formula, method, remark, work of separation [J/m²]
Cu(001)–molybdenum disilicide-type MoSi2(110) interface, ML-r²SCAN+rVV10, this method failed a lab check, 3.31
Rh(001)–ThH2-type Pt2Si(101) interface, ML-r²SCAN+rVV10, this method failed a lab check, 3.59
Ru(0001)–fluorite-type CoSi2(110) interface, ML-r²SCAN+rVV10, this method failed a lab check, 4.76
Sb(0001) on Sc2Si2O7(111) (thortveitite structure), ML-r²SCAN+rVV10, this method failed a lab check, 0.29
Rh(111) on N-ended Ta2N(0001) (ε-Fe2N structure), ML-r²SCAN+rVV10, this method failed a lab check, 2.75
Ir(001)–lithium niobate-type LiNbO3(11−20) interface, ML-r²SCAN+rVV10, this method failed a lab check, 1.64
Pd(001)–B-ended aluminium diboride-type ScB2(0001) interface, ML-r²SCAN+rVV10, this method failed a lab check, 4.97
Ca(111)–TaN(10−11) (ε-TaN type) interface, ML-r²SCAN+rVV10, this method failed a lab check, 2.31
Mo(110) on TiSi2(001) (C49 structure), ML-r²SCAN+rVV10, this method failed a lab check, 4.50
CuZn(110)–anti-anatase-type Mo2N(100) interface, ML-r²SCAN+rVV10, this method failed a lab check, 2.80
Ca(001)–B-ended aluminium diboride-type AlB2(10−14) interface, ML-r²SCAN+rVV10, this method failed a lab check, 2.11
Na(110)–BN(0001) (layered boron nitride type) interface, ML-r²SCAN+rVV10, this method failed a lab check, 0.20
Ru(0001)–Ti-ended 211 MAX-type Ti2AlC(0001) interface, ML-r²SCAN+rVV10, this method failed a lab check, 5.87
Pd(001)–γ-LiAlO2-type LiAlO2(100) interface, ML-r²SCAN+rVV10, this method failed a lab check, 0.77
Na(110)–rutile-type MgF2(101) interface, ML-r²SCAN+rVV10, this method failed a lab check, 0.39
Sb(0001)–fluorite-type PbF2(111) interface, ML-r²SCAN+rVV10, this method failed a lab check, 0.26
Re(0001)–B-type pentoxide-type Ta2O5(111) interface, ML-r²SCAN+rVV10, this method failed a lab check, 1.50
Au(111)–Fe2P-type Pd2Si(11−21) interface, ML-r²SCAN+rVV10, this method failed a lab check, 2.47
Zn(0001) on Al-ended AlB2(10−14) (aluminium diboride structure), ML-r²SCAN+rVV10, this method failed a lab check, 1.46
Sb(0001)–TiO2-ended cubic perovskite-type BaTiO3(001) interface, ML-r²SCAN+rVV10, this method failed a lab check, 0.47
Cu3Au(111)–CrB-type NbB(111) interface, ML-r²SCAN+rVV10, this method failed a lab check, 3.36
Tl(0001)–β-NaFeO2-type LiGaO2(010) interface, ML-r²SCAN+rVV10, this method failed a lab check, 0.63
In(101)–Sc-ended aluminium diboride-type ScB2(0001) interface, ML-r²SCAN+rVV10, this method failed a lab check, 2.44
CuZn(110)–Co2Si-type Ni2Si(210) interface, ML-r²SCAN+rVV10, this method failed a lab check, 3.19
Tl(0001) on SrF2(110) (fluorite structure), ML-r²SCAN+rVV10, this method failed a lab check, 0.34
Al3Sc(111)–cubic perovskite-type SrMoO3(110) interface, ML-r²SCAN+rVV10, this method failed a lab check, 2.01
Ga(010)–δ-MoN-type MoN(0001) interface, ML-r²SCAN+rVV10, this method failed a lab check, 2.39
W(110)–delafossite-type CuAlO2(01−12) interface, ML-r²SCAN+rVV10, this method failed a lab check, 2.05
Na(110)–B-ended aluminium diboride-type YB2(0001) interface, ML-r²SCAN+rVV10, this method failed a lab check, 2.39
Fe(110)–anti-CdI2-type Ta2C(0001) interface, ML-r²SCAN+rVV10, this method failed a lab check, 5.36
Ni(001)–cubic perovskite-type KMgF3(110) interface, ML-r²SCAN+rVV10, this method failed a lab check, 0.73
Fe(110) on MoC(10−10) (tungsten carbide structure), ML-r²SCAN+rVV10, this method failed a lab check, 5.27